# ML estimates for real and hypothetical materials (not calculations)

crystal & theory & remark & result \\
\hline
Cu$_{2}$ZnSiTe$_{4}$(001) (I$\bar{4}$2m) on CsF(100) (Fm$\bar{3}$m) & ML-r2SCAN+rVV10 with HSE06 band edges & - & E$_{v}$(Cu$_{2}$ZnSiTe$_{4}$) - E$_{v}$(CsF) 3.99 eV \\
C2/m AlWO4(20-1) on F-43m CdTe(110) & ML-r2SCAN+rVV10 with HSE06 band edges & - & E$_{v}$(AlWO$_{4}$) - E$_{v}$(CdTe) -1.66 eV \\
GaAs(110) (F$\bar{4}$3m) on BaBiO$_{3}$(10$\bar{1}$) (C2/m) & ML-r2SCAN+rVV10 with HSE06 band edges & - & E$_{v}$(GaAs) - E$_{v}$(BaBiO$_{3}$) 0.33 eV \\
ScN(100) (Fm$\bar{3}$m) on YOF(0001) (R$\bar{3}$m) & ML-r2SCAN+rVV10 with HSE06 band edges & - & E$_{v}$(ScN) - E$_{v}$(YOF) 3.72 eV \\
I-42d SiO2(100) on I41/a CaZnF4(001) & ML-r2SCAN+rVV10 with HSE06 band edges & - & E$_{v}$(SiO$_{2}$) - E$_{v}$(CaZnF$_{4}$) 0.59 eV \\
TlCl(110) (Pm$\bar{3}$m) on GaAs(110) (F$\bar{4}$3m) & ML-r2SCAN+rVV10 with HSE06 band edges & - & E$_{v}$(TlCl) - E$_{v}$(GaAs) -2.00 eV \\
SrF$_{2}$(111) (Fm$\bar{3}$m) on SrMoO$_{4}$(112) (I4$_{1}$/a) & ML-r2SCAN+rVV10 with HSE06 band edges & - & E$_{v}$(SrF$_{2}$) - E$_{v}$(SrMoO$_{4}$) -1.57 eV \\
P-4m2 InGaAs2(001) [zincblende (100)] on R-3m Sb2Te2Se(0001) & ML-r2SCAN+rVV10 with HSE06 band edges & - & E$_{v}$(InGaAs$_{2}$) - E$_{v}$(Sb$_{2}$Te$_{2}$Se) 0.54 eV \\
LiCl(100) (Fm$\bar{3}$m) on LaAlO$_{3}$(11$\bar{2}$0) (R$\bar{3}$c) & ML-r2SCAN+rVV10 with HSE06 band edges & - & E$_{v}$(LiCl) - E$_{v}$(LaAlO$_{3}$) -0.35 eV \\
SrCaGe(100) (Pnma) on GeTe(100) (Fm$\bar{3}$m) & ML-r2SCAN+rVV10 with HSE06 band edges & - & E$_{v}$(SrCaGe) - E$_{v}$(GeTe) -0.15 eV \\
Lu$_{2}$O$_{3}$(110) (Ia$\bar{3}$) on CaSc$_{2}$O$_{4}$(100) (Pnma) & ML-r2SCAN+rVV10 with HSE06 band edges & - & E$_{v}$(Lu$_{2}$O$_{3}$) - E$_{v}$(CaSc$_{2}$O$_{4}$) -0.25 eV \\
B(10$\bar{1}$1) (R$\bar{3}$m) on Mg$_{2}$Si(110) (Fm$\bar{3}$m) & ML-r2SCAN+rVV10 with HSE06 band edges & - & E$_{v}$(B) - E$_{v}$(Mg$_{2}$Si) -0.01 eV \\
P-3m1 SnSe2(0001) on Pnma PbBr2(001) & ML-r2SCAN+rVV10 with HSE06 band edges & - & E$_{v}$(SnSe$_{2}$) - E$_{v}$(PbBr$_{2}$) 0.29 eV \\
Bi$_{2}$OS$_{2}$(001) (P4/nmm) on HfSiO$_{4}$(101) (I4$_{1}$/amd) & ML-r2SCAN+rVV10 with HSE06 band edges & - & E$_{v}$(Bi$_{2}$OS$_{2}$) - E$_{v}$(HfSiO$_{4}$) 1.68 eV \\
ZnO(10$\bar{1}$0) (P6$_{3}$mc) on MgS(100) (Fm$\bar{3}$m) & ML-r2SCAN+rVV10 with HSE06 band edges & - & E$_{v}$(ZnO) - E$_{v}$(MgS) -0.85 eV \\
HfO$_{2}$(010) (Pbca) on WSe$_{2}$(0001) (P6$_{3}$/mmc), coincidence cell 2 & ML-r2SCAN+rVV10 with HSE06 band edges & - & E$_{v}$(HfO$_{2}$) - E$_{v}$(WSe$_{2}$) -3.29 eV \\
CsS(101) (Immm) on Si(111) (Fd$\bar{3}$m) & ML-r2SCAN+rVV10 with HSE06 band edges & - & E$_{v}$(CsS) - E$_{v}$(Si) -0.94 eV \\
BaWO$_{4}$(101) (I4$_{1}$/a) on BaO(100) (Fm$\bar{3}$m) & ML-r2SCAN+rVV10 with HSE06 band edges & - & E$_{v}$(BaWO$_{4}$) - E$_{v}$(BaO) -2.59 eV \\
I-42d AgGaS2(101) on I41/amd HfCO4(110), fit 2 & ML-r2SCAN+rVV10 with HSE06 band edges & - & E$_{v}$(AgGaS$_{2}$) - E$_{v}$(HfCO$_{4}$) 3.39 eV \\
P63/mmc Sc2O2S(0001) on F-43m GaAs(100), fit 2 & ML-r2SCAN+rVV10 with HSE06 band edges & - & E$_{v}$(Sc$_{2}$O$_{2}$S) - E$_{v}$(GaAs) -2.01 eV \\
Pnma SrCaSi(100) on P4/nmm LaCuOSe(102) & ML-r2SCAN+rVV10 with HSE06 band edges & - & E$_{v}$(SrCaSi) - E$_{v}$(LaCuOSe) 1.17 eV \\
Ima2 Ca2Al2O5(010) on P3121 GeO2(10-11) & ML-r2SCAN+rVV10 with HSE06 band edges & - & E$_{v}$(Ca$_{2}$Al$_{2}$O$_{5}$) - E$_{v}$(GeO$_{2}$) 2.39 eV \\
P63mc AlN(10-10) on P-3m1 BaMg2As2(0001) & ML-r2SCAN+rVV10 with HSE06 band edges & - & E$_{v}$(AlN) - E$_{v}$(BaMg$_{2}$As$_{2}$) -1.94 eV \\
AlInP$_{2}$(001) (P$\bar{4}$m2) [zincblende (100)] on MgS(100) (Fm$\bar{3}$m) & ML-r2SCAN+rVV10 with HSE06 band edges & - & E$_{v}$(AlInP$_{2}$) - E$_{v}$(MgS) 1.25 eV \\
XeIF$_{7}$(112) (I4/m) on Sm$_{2}$O$_{2}$Se(01$\bar{1}$1) (P$\bar{3}$m1) & ML-r2SCAN+rVV10 with HSE06 band edges & 4f levels left out & E$_{v}$(XeIF$_{7}$) - E$_{v}$(Sm$_{2}$O$_{2}$Se) -3.20 eV \\
Bi$_{4}$Si$_{3}$O$_{12}$(110) (I$\bar{4}$3d) on ZnTe(110) (F$\bar{4}$3m) & ML-r2SCAN+rVV10 with HSE06 band edges & - & E$_{v}$(Bi$_{4}$Si$_{3}$O$_{12}$) - E$_{v}$(ZnTe) -2.37 eV \\
SiGe(110) (F$\bar{4}$3m) on CuInO$_{2}$(11$\bar{2}$0) (R$\bar{3}$m) & ML-r2SCAN+rVV10 with HSE06 band edges & - & E$_{v}$(SiGe) - E$_{v}$(CuInO$_{2}$) 1.22 eV \\
Immm LiC(112) on Fd-3m Si(111), fit 2 & ML-r2SCAN+rVV10 with HSE06 band edges & - & E$_{v}$(LiC) - E$_{v}$(Si) -3.23 eV \\
P4/nmm NdOBr(001) on I41/amd TiO2(112) & ML-r2SCAN+rVV10 with HSE06 band edges & 4f levels left out & E$_{v}$(NdOBr) - E$_{v}$(TiO$_{2}$) 0.78 eV \\
BaCu$_{2}$Se$_{2}$(100) (Pnma) on Ge(110) (Fd$\bar{3}$m), coincidence cell 3 & ML-r2SCAN+rVV10 with HSE06 band edges & - & E$_{v}$(BaCu$_{2}$Se$_{2}$) - E$_{v}$(Ge) -0.84 eV \\
SnS$_{2}$(0001) (P$\bar{3}$m1) on GeTe(111) (Fm$\bar{3}$m) & ML-r2SCAN+rVV10 with HSE06 band edges & - & E$_{v}$(SnS$_{2}$) - E$_{v}$(GeTe) -2.23 eV \\
Bi$_{2}$SiO$_{5}$(110) (Cmc2$_{1}$) on CdP$_{2}$(100) (Pna2$_{1}$) & ML-r2SCAN+rVV10 with HSE06 band edges & - & E$_{v}$(Bi$_{2}$SiO$_{5}$) - E$_{v}$(CdP$_{2}$) -1.92 eV \\